| crystal | space group | case | method | remark | result |
|---|---|---|---|---|---|
| EuZnIO6 | P312 | - | ML-r2SCAN+U | - | direction-averaged coefficient of linear thermal expansion (CLTE) at 300 K 6.7 ×10⁻⁶ K⁻¹ |
| amorphous Ge–Si–Te–Se (7 at.% Ge, 1 at.% Si, 89 at.% Te and 3 at.% Se) | - | - | ML-r2SCAN+D3 | a learned potential made the glass | predicted E_g excluding tail states 0.89 eV |
| Co1 Ga2 Ru1 | #123 | - | ML-r²SCAN | without LO-TO splitting | highest optical phonon frequency at Γ 267 cm⁻¹ |
| Be1 Cu2 Hg1 O5 | #11 | (101) surface plane, from the bulk band edges | ML-r2SCAN+rVV10 | - | IP 6.64 eV |
| Hf1 Sn1 Te4 | #36 | - | ML-HSE06 | - | predicted band-gap energy 0.63 eV |
| LaK(C₂O₄)(SO₄)·H₂O | #12 | - | ML-r2SCAN+rVV10 | - | hole mass 10.4 m0 |
| interface between Cu₃Au(111) and MoN-terminated MoN(11−20) (δ-MoN structure) | - | - | ML-r2SCAN+rVV10 | this method failed a lab check | separation work 2.73 J/m^2 |
| Ba5 Ge4 Na10 O20 Si1 | #82 | - | ML-r²SCAN | - | incompressibility 66 GPa |
| amorphous As–Sb–Te (7 at.% As, 61 at.% Sb and 32 at.% Te) | - | - | ML-r2SCAN+rVV10 | a learned potential made the glass | E_form 0.07 eV atom⁻¹ |
| As1 B1 Ge2 | #122 | at T = 300 K | ML-r²SCAN | - | lattice thermal conductivity κ_pure of isotopically pure material 52 W/m·K |
| Si0.84375Ge0.15625/AlAs0.5625P0.4375 on Ge(110) | - | - | ML-HSE06 with spin–orbit coupling | this method failed a lab check | conduction band offset E_c(AlAs₀.₅₆₂₅P₀.₄₃₇₅) − E_c(Si₀.₈₄₃₇₅Ge₀.₁₅₆₂₅) 0.25 eV |
| Au12 Ge3 Zn1 | #123 | - | ML-r²SCAN | - | plasma frequency 5.68 eV |
| palladium | - | dilute Sb impurity | ML-r²SCAN | - | enthalpy of solution from the pure element -1.73 eV |
| Ca1 Cu1 F6 Sr1 | #163 | (10-12) surface plane | ML-r²SCAN | - | specific surface energy 0.49 J/m^2 |
| Mg1 Pb1 S8 Tl12 | #186 | - | ML-r2SCAN+rVV10 | - | m_e* 0.40 m0 |
| CuMgFeVO6 | P21/c | - | ML-r2SCAN+U | - | E_f -2.02 eV atom⁻¹ |